Estimated by a model fitted to DFT

NbSe$_3$(10$\bar{1}$) [P2$_1$/m]/Zn$_3$Mo$_2$O$_9$(001) [P2$_1$/m] by surrogate r²SCAN+rVV10 (remark: this method failed a lab check: work of separation) -> ideal work of separation 0.28 J/m²
Rh(001) in contact with Ti-terminated Ti$_5$Si$_3$(0001) by surrogate r²SCAN+rVV10 (remark: this method has passed no lab check, and failed one on pairs that react) -> ideal work of separation 5.59 J/m²
Hf$_2$N$_2$S(0001) [P$\bar{3}$m1]/ZnO(0001)A [P6$_3$mc] by surrogate r²SCAN+rVV10 -> ideal work of separation 2.89 J/m²
TbZn(111) [Pm$\bar{3}$m]/CdCl$_2$(0001) [R$\bar{3}$m] by surrogate r²SCAN+rVV10 (remark: this method failed a lab check: work of separation) -> ideal work of separation 1.82 J/m²
Ta(110) [Im$\bar{3}$m]/LaCuO$_2$(01$\bar{1}$2) [R$\bar{3}$m] by surrogate r²SCAN+rVV10 (remark: this method failed a lab check: work of separation) -> ideal work of separation 2.6 J/m²
WC(10$\bar{1}$1) [P$\bar{6}$m2]/Ir(111) [Fm$\bar{3}$m] by surrogate r²SCAN+rVV10 -> ideal work of separation 5.13 J/m²
Pm-3m YZn(111) on Pbcn FeAl3Si2(001) by surrogate r²SCAN+rVV10 -> ideal work of separation 3.04 J/m²
C2/m AlWO4(20-1) on Pmmm KAuO2(010) by surrogate r²SCAN+rVV10 -> ideal work of separation 0.38 J/m²
Pnma Cr3C2(100) on P4/mmm NbIr(110) by surrogate r²SCAN+rVV10 -> ideal work of separation 5.52 J/m²
LiRhO$_2$(10$\bar{1}$4) [R$\bar{3}$m]/CsAu(100) [Pm$\bar{3}$m] by surrogate r²SCAN+rVV10 -> ideal work of separation 0.79 J/m²
Nb$_3$Au(111) [Pm$\bar{3}$n]/Sb(0001) [R$\bar{3}$m] by surrogate r²SCAN+rVV10 -> ideal work of separation 2.41 J/m²
ZrSi$_2$(021) [Cmcm]/HfB$_2$(10$\bar{1}$1) [P6/mmm] by surrogate r²SCAN+rVV10 -> ideal work of separation 2.94 J/m²
Ag$_3$Sn(100) [Pmmn]/SrSn(001) [Cmcm] by surrogate r²SCAN+rVV10 -> ideal work of separation 1.2 J/m²
Tl(0001) on Mo2N(001) (anti-anatase structure) by surrogate r²SCAN+rVV10 (remark: this method has passed no lab check, and failed one on pairs that react) -> ideal work of separation 1.61 J/m²
P42/mnm CoGa3(001) on R-3m CuGaO2(01-12) by surrogate r²SCAN+rVV10 (remark: this method failed a lab check: work of separation) -> ideal work of separation 1.38 J/m²
Pm-3m MgAg(111) on R-3m Y2C(0001) by surrogate r²SCAN+rVV10 -> ideal work of separation 2.05 J/m²